Formula	Symmetry	Method	Phonon free energy Fph(600 K) [meV atom⁻¹]
LiScHfS4	Imma	ML-r2SCAN	-110
Cl2H8O8S2	No. 14	ML-r2SCAN+rVV10	75
Bi4CdCrDy3S13	No. 2	ML-r2SCAN	-164
Cs4OPt2Se13Th4	No. 71	ML-r2SCAN+rVV10	-215